Neural-network predictions for real and hypothetical materials (not simulated directly):

ML-r2SCAN run on SbPd9Ag2 (P4/mmm) finished: interband ε2 (2 eV) = 18
ML-r²SCAN+rVV10 run on GaGe3Sr8 (R-3m, no. 166) finished: interband ε2 (2 eV) = 11
ML-r2SCAN run on GaMn6N3Nb2 (P21/m, no. 11) finished: interband ε2 (2 eV) = 22
ML-r2SCAN run on Ca6Cr5Mo (P21/m, no. 11) finished: interband ε2 (2 eV) = 14
ML-r²SCAN+rVV10 run on Rb3Se6U2Zr (C2/m, no. 12) finished: interband ε2 (2 eV) = 1.2
ML-r2SCAN run on Al4Co3Mg2Zn3 (Pm, no. 6) finished: interband ε2 (2 eV) = 23
ML-r2SCAN run on Ba4Cu3Pt (Pmm2, no. 25) finished: interband ε2 (2 eV) = 11
ML-r2SCAN run on CuMgPd (Imma, no. 74) finished: interband ε2 (2 eV) = 13
ML-r2SCAN run on SrBa2Rh4As4 (Pmmm) finished: interband ε2 (2 eV) = 13
ML-r2SCAN run on YZr3AgAu (I4mm) finished: interband ε2 (2 eV) = 23
ML-r2SCAN run on CoLaPd4Sc2 (R-3m, no. 166) finished: interband ε2 (2 eV) = 16
ML-r²SCAN+rVV10 run on Ac2Sn2As2P (C2/m) finished: interband ε2 (2 eV) = 11
ML-r2SCAN run on Pd14NiGe (P4/mmm) finished: interband ε2 (2 eV) = 19
ML-r2SCAN run on Al2Ge2La (P4/nmm, no. 129) finished: interband ε2 (2 eV) = 22
ML-r²SCAN+rVV10 run on AsGeLa4Se2 (P2/m, no. 10) finished: interband ε2 (2 eV) = 6.1
ML-r2SCAN run on GaMg3Pd4 (P4/mmm, no. 123) finished: interband ε2 (2 eV) = 6.3
ML-r2SCAN run on BaSn5 (P-1, no. 2) finished: interband ε2 (2 eV) = 26
ML-r2SCAN run on LaN4Sc (C2/m, no. 12) finished: interband ε2 (2 eV) = 2.4
ML-r²SCAN+U run on BaMn8O23Sr7 (I4/mmm, no. 139) finished: interband ε2 (2 eV) = 2.6
ML-r2SCAN run on RhPdZnGa (Pmmm) finished: interband ε2 (2 eV) = 17
ML-r2SCAN run on CuRh12Sc4 (Im-3m, no. 229) finished: interband ε2 (2 eV) = 19
ML-r²SCAN+rVV10 run on InLa2ScTe4 (P2/m, no. 10) finished: interband ε2 (2 eV) = 4.7
ML-r²SCAN+rVV10 run on As4Mg3PtRu4 (P-62m, no. 189) finished: interband ε2 (2 eV) = 17
ML-r2SCAN run on LaMg4Tl (P4/nmm, no. 129) finished: interband ε2 (2 eV) = 21
ML-r2SCAN run on Ca2GaGePtZn5 (R3, no. 146) finished: interband ε2 (2 eV) = 20
ML-r²SCAN+rVV10 run on Ba2Bi5Pt (I4mm, no. 107) finished: interband ε2 (2 eV) = 15
ML-r2SCAN run on As4La2NbSiSn2 (Cm, no. 8) finished: interband ε2 (2 eV) = 17
ML-r2SCAN run on Ca3Ni4SiV3 (I-4m2, no. 119) finished: interband ε2 (2 eV) = 19
ML-r2SCAN run on CoAg4Zn5 (P4/mmm) finished: interband ε2 (2 eV) = 11
ML-r2SCAN run on L12 triuranium silicide finished: interband ε2 (2 eV) = 35
ML-r2SCAN run on Ca2CuGe4Ni3 (P-4m2, no. 115) finished: interband ε2 (2 eV) = 10
ML-r2SCAN run on Cu6GeSn2 (P-62m, no. 189) finished: interband ε2 (2 eV) = 23